# Output of a DFT surrogate (not first-principles results)

Q: What does ML-r2SCAN+rVV10 with HSE06 band edges give for a trigonal MgCl2(0001)/orthorhombic BaPdS2(110) stack?
A: The valence band offset of MgCl2 with respect to BaPdS2 is -5.03 eV.

Task: estimate the ML-r2SCAN+rVV10 with HSE06 band edges result for a tetragonal AcOCl(001)/cubic Ge(111) stack, lattice match 3.
Answer: valence band offset of AcOCl with respect to Ge -3.18 eV

Task: estimate the ML-r2SCAN+rVV10 with HSE06 band edges result for a rhombohedral KPrS2(10-14)/trigonal Cs2PtC2(10-10) stack, lattice match 2 (remark: 4f levels left out).
Answer: valence band offset of KPrS2 with respect to Cs2PtC2 -2.70 eV

Task: estimate the ML-r2SCAN+rVV10 with HSE06 band edges result for F-43m InP(110) on Fm-3m K2PdCl6(110).
Answer: valence band offset of InP with respect to K2PdCl6 1.50 eV

Q: What does ML-r2SCAN+rVV10 with HSE06 band edges give for Pm-3m RbHgF3(110) on P-3m1 Ba5Nb4O15(0001)?
A: The valence band offset of RbHgF3 with respect to Ba5Nb4O15 is -0.33 eV.

Task: estimate the ML-r2SCAN+rVV10 with HSE06 band edges result for a hexagonal CuScO2(11-22)/tetragonal CuInS2(110) stack.
Answer: valence band offset of CuScO2 with respect to CuInS2 -0.54 eV

Q: What does ML-r2SCAN+rVV10 with HSE06 band edges give for an antifluorite K2Te(111)/cubic Rb2O(111) stack, lattice match 2?
A: The valence band offset of K2Te with respect to Rb2O is -0.39 eV.

Q: What does ML-r2SCAN+rVV10 with HSE06 band edges give for a perovskite LaLuO3(100)/cubic Si(100) stack, lattice match 2?
A: The valence band offset of LaLuO3 with respect to Si is -3.40 eV.

Task: estimate the ML-r2SCAN+rVV10 with HSE06 band edges result for a brownmillerite-type Ca2Al2O5(010)/monoclinic As2Se3(010) stack.
Answer: valence band offset of Ca2Al2O5 with respect to As2Se3 -1.50 eV

Q: What does ML-r2SCAN+rVV10 with HSE06 band edges give for a tetragonal Si3Ge(110) [diamond structure (100)]/tetragonal HgCdTe2(100) [zincblende (110)] stack?
A: The valence band offset of Si3Ge with respect to HgCdTe2 is 0.31 eV.

Task: estimate the ML-r2SCAN+rVV10 with HSE06 band edges result for a tetragonal AgLaOS(001)/hexagonal MoTe2(0001) stack.
Answer: valence band offset of AgLaOS with respect to MoTe2 0.43 eV

Q: What does ML-r2SCAN+rVV10 with HSE06 band edges give for a rhombohedral RhF3(01-12)/orthorhombic Ca2Si(001) stack, lattice match 2?
A: The valence band offset of RhF3 with respect to Ca2Si is -1.67 eV.

Task: estimate the ML-r2SCAN+rVV10 with HSE06 band edges result for a cubic Cu3TaSe4(100)/tetragonal ZrO2(001) stack.
Answer: valence band offset of Cu3TaSe4 with respect to ZrO2 3.68 eV

Task: estimate the ML-r2SCAN+rVV10 with HSE06 band edges result for an orthorhombic Sc2S3(001)/orthorhombic CaCl2(010) stack.
Answer: valence band offset of Sc2S3 with respect to CaCl2 2.23 eV

Task: estimate the ML-r2SCAN+rVV10 with HSE06 band edges result for a trigonal Li2CeP2(0001)/tetragonal MgF2(101) stack.
Answer: valence band offset of Li2CeP2 with respect to MgF2 6.05 eV

Q: What does ML-r2SCAN+rVV10 with HSE06 band edges give for a cubic NaF(100)/hexagonal ScAl3C3(10-10) stack?
A: The valence band offset of NaF with respect to ScAl3C3 is -6.14 eV.

Task: estimate the ML-r2SCAN+rVV10 with HSE06 band edges result for a cubic SrSe(100)/tetragonal BaZrN2(001) stack.
Answer: valence band offset of SrSe with respect to BaZrN2 -0.69 eV

Q: What does ML-r2SCAN+rVV10 with HSE06 band edges give for P21/m TiS3(001) on Ia-3 Lu2O3(100)?
A: The valence band offset of TiS3 with respect to Lu2O3 is 1.50 eV.

Task: estimate the ML-r2SCAN+rVV10 with HSE06 band edges result for an orthorhombic BeSiN2(010)/cubic InP(110) stack.
Answer: valence band offset of BeSiN2 with respect to InP -1.86 eV

Task: estimate the ML-r2SCAN+rVV10 with HSE06 band edges result for a trigonal MgO2H2(0001)/cubic Si(111) stack, lattice match 3.
Answer: valence band offset of MgO2H2 with respect to Si -0.69 eV

Q: What does ML-r2SCAN+rVV10 with HSE06 band edges give for a cubic GaAs(110)/rhombohedral CuRhO2(10-14) stack?
A: The valence band offset of GaAs with respect to CuRhO2 is 0.59 eV.

Task: estimate the ML-r2SCAN+rVV10 with HSE06 band edges result for a hexagonal SrP(10-10)/TiO2(100) [P4_2/mnm] stack.
Answer: valence band offset of SrP with respect to TiO2 2.65 eV

Q: What does ML-r2SCAN+rVV10 with HSE06 band edges give for a tetragonal InGaAs2(100) [zincblende (110)]/rhombohedral RbTbSe2(10-11) stack (remark: 4f levels left out)?
A: The valence band offset of InGaAs2 with respect to RbTbSe2 is 0.99 eV.

Task: estimate the ML-r2SCAN+rVV10 with HSE06 band edges result for P-3m1 La2O2S(0001) on P-3m1 Rb2PtC2(10-10).
Answer: valence band offset of La2O2S with respect to Rb2PtC2 -2.95 eV